| Crystal | Space group | Case | Method | Remark | Result |
|---|---|---|---|---|---|
| Nd2Y6Ge3TeO9 | P-1 | - | ML-DFT-r2SCAN | 4f levels left out | estimated band gap 0.43 eV |
| monoclinic radium molybdenum fluoride (RaMoF₆) | C2/m, #12 | neutral molybdenum vacancy (V_Mo), Mo-rich conditions | ML-r2SCAN+U | - | defect formation energy 8.19 eV |
| Ir(111) on TiAl-ended Ti3AlN(001) (antiperovskite structure) | - | - | ML-r2SCAN+rVV10 | this method failed a lab check | work of separation 5.17 J/m² |
| RbNaMgP2O7 | Cmc21 | (100) surface | ML-DFT-r2SCAN | - | ionization potential 6.01 eV |
| KVMo2S2O11 | Cmmm | - | ML-r2SCAN+U | - | mean electron mass 5.6 electron masses |
| crystalline NiCdN₂ deposited on a-Al₂O₃, with 2 interfacial O atoms per nm² | - | - | ML-DFT-r2SCAN | a learned potential made the glass | unrelaxed work of separation 2.03 J/m² |
| non-crystalline 47.1Ta₂O₅-52.9GeO₂ (mol%) | - | - | an ML model of a learned potential | - | density 5.41 g/cm³ |
| β-AlGa₀.₇₅In₀.₂₅O₃/β-In₀.₅Al₁.₅O₃ heterojunction on β-AlIn₀.₅Ga₀.₅O₃(−201) | - | - | an ML model of a dielectric-dependent hybrid + SOC | this method failed a lab check | electron barrier from the first layer into the second 0.41 eV |
| Ge₀.₂₈₁₂₅Si₀.₇₁₈₇₅/Hg₀.₀₆₂₅Zn₀.₉₃₇₅Se₀.₉₃₇₅Te₀.₀₆₂₅ heterojunction on Ge(110) | - | - | ML-HSE06 + SOC | this method failed a lab check | hole barrier from the first layer into the second 0.81 eV |
| Cu host with S solute at T = 750 K | - | - | ML-DFT-r2SCAN | - | free energy of segregation to grain boundaries -0.95 eV |
| non-crystalline 62.6Y₂O₃-26PbO-11.4WO₃ (mol%) | - | - | ML-r2SCAN+rVV10 | a learned potential made the glass | Young's modulus 88 GPa |
| Ga₀.₆₈₇₅Al₀.₃₁₂₅As/In₀.₁₈₇₅Al₀.₃₁₂₅Ga₀.₅As heterojunction on GaAs(001) | - | - | ML-HSE06 + SOC | this method failed a lab check | hole barrier from the first layer into the second -0.08 eV |
| monoclinic La₄SnAs₂S | P2/m, #10 | - | ML-DFT-HSE06 | - | estimated band gap 0.00 eV |
| amorphous SiO₂/HfO₂ with a mixed-oxide dipole layer (50% Al, 50% Mo) | - | - | ML-DFT-r2SCAN | a learned potential made the glass; this method failed a lab check; the HfO2 is largely crystalline | threshold shift 0.028 V |
| Li2WS4 | I-42m | interstitial S | ML-DFT-HSE06 | further charges may be stable | transition level above valence band (+1/0) 0.35 eV |
| tetragonal Cu₂ZnGeSe₄ (CZGeSe) | I-42m, #121 | (001) surface plane | ML-DFT-r2SCAN | - | ionization potential 4.82 eV |
| crystalline WAlN₂ deposited on a-HfSiO₄ | - | - | ML-DFT-r2SCAN | a learned potential made the glass; this method failed a lab check | effective work function 4.30 eV |
| trigonal LaTa₇O₁₉ (lanthanum heptatantalate) | P321, #150 | (10-10) surface plane | ML-DFT-r2SCAN | - | surface energy 1.21 J/m² |
| Sr₀.₅Pb₀.₅Sn₀.₇₅Ti₀.₂₅O₃/NaNbO₃ heterojunction on GdScO₃(001) | - | - | an ML model of a dielectric-dependent hybrid + SOC | this method failed a lab check | electron barrier from the first layer into the second -1.41 eV |
| tetragonal zirconium copper germanide (ZrCu₂Ge₂) | I4/mmm, #139 | - | ML-DFT-r2SCAN | - | resistivity at 300 K 26.4 μΩ cm |
| amorphous SiO₂/HfO₂ with a mixed-oxide dipole layer (75% Te, 25% Mg) | - | - | ML-DFT-r2SCAN | a learned potential made the glass; this method failed a lab check; the HfO2 is largely crystalline | threshold shift -0.727 V |
| monoclinic ZnV₂O₆ (zinc metavanadate) | C2/m, #12 | for T = 300 K | ML-r2SCAN+U | - | isotopically pure lattice thermal conductivity 3.3 W/(m K) |
| Mn4Si7 | P-4c2 | Mn and Si on each other's sites, charge: 0 | ML-DFT-r2SCAN | - | energy to exchange two nearby atoms 3.83 eV |
| P213 CoSi(110) on I-42d ZnGeAs2(110) | - | - | ML-r2SCAN+rVV10 | this method failed a lab check | work of separation 1.51 J/m² |
| orthorhombic lanthanum zinc silicide (La₁₂ZnSi₅) | Immm, #71 | (121) surface plane | ML-DFT-r2SCAN | - | surface energy 0.85 J/m² |
| monoclinic Sb₂O₅ (antimonic oxide) | C2/m, #12 | - | ML-DFT-HSE06 | - | estimated band gap 2.42 eV |
| double perovskite Ba₂ZnMoO₆ | - | interstitial hydrogen (Hᵢ) | ML-DFT-HSE06 | further charges may be stable | transition level above valence band (+1/0) 3.11 eV |
| trigonal lanthanum bismuth oxide (La₇BiO₁₂) | P3m1, #156 | - | ML-r2SCAN and r2SCAN+rVV10 | - | electronic permittivity 4.38 |
| orthorhombic Li₂CdSiTe₂S₂ | Fmm2, #42 | for T = 300 K | ML-DFT-r2SCAN | - | isotopically pure lattice thermal conductivity 3.3 W/(m K) |
| orthorhombic cobalt aluminum silicide (CoAl₂Si) | Cmcm, #63 | (010) surface plane | an ML model of the study of adsorption in HSE06+D4 (starting from r2SCAN's structures) | - | adsorption energy of S by HSE06+D4 -1.94 eV |
| Ti3Zn | P42/n | (110) surface | ML-DFT-r2SCAN | - | adsorption energy of CO by r2SCAN -3.15 eV |
| SrO(100)/PdSi(011) stack | - | - | ML-r2SCAN+rVV10 | this method failed a lab check | work of separation 1.36 J/m² |